Surrogate-model predictions

the monoclinic Pt6Si5 (001)/orthorhombic MoO3 (100) interface was studied in ML-r2SCAN+rVV10 (remark: this method failed a lab check: work of separation), where its work of separation equals 1.1 J/m². Within ML-r2SCAN+rVV10, the hexagonal Zr3Al3C5 (0001)/B1 HoAs (100) interface is found to have a work of separation of 1.61 J/m². Within ML-r2SCAN+rVV10, Cmcm YGe(010) on Pm-3m NdZn(100) is found to have a work of separation of 2.34 J/m². the hexagonal FeSn (10-10)/hexagonal WSe2 (0001) interface was studied in ML-r2SCAN+rVV10 (remark: this method failed a lab check: work of separation), where its work of separation equals 0.4 J/m². Within ML-r2SCAN+rVV10, RuAl (110) on a N-terminated tungsten carbide-type TaN (10−12) substrate (remark: this method has passed no lab check, and failed one on pairs that react) is found to have a work of separation of 2.79 J/m². Within ML-r2SCAN+rVV10, P6/mmm ScB2(0001) on Im-3m Li(110) is found to have a work of separation of 4.05 J/m². Zr(0001) on Li3PO4(110) (lithiophosphate structure) was studied in ML-r2SCAN+rVV10 (remark: this method failed a lab check: a work of adhesion's change between two substrates), where its work of separation equals 0.92 J/m². Within ML-r2SCAN+rVV10, the hexagonal V2AlC (10-10)/cubic NdSe (100) interface is found to have a work of separation of 1.35 J/m². the rhombohedral Ba2NF (10-14)/orthorhombic PdP2O6 (210) interface was studied in ML-r2SCAN+rVV10, where its work of separation equals 2.14 J/m². Sr (001) on a BeAl2O4 (100) substrate was studied in ML-r2SCAN+rVV10 (remark: this method failed a lab check: a work of adhesion's change between two substrates), where its work of separation equals 2.1 J/m². Within ML-r2SCAN+rVV10, Fm-3m PtIn2(111) on Fm-3m CaF2(110) (remark: this method failed a lab check: work of separation) is found to have a work of separation of 0.62 J/m². Tl (0001) on a BaWO4 (101) substrate was studied in ML-r2SCAN+rVV10 (remark: this method failed a lab check: a work of adhesion's change between two substrates), where its work of separation equals 0.44 J/m².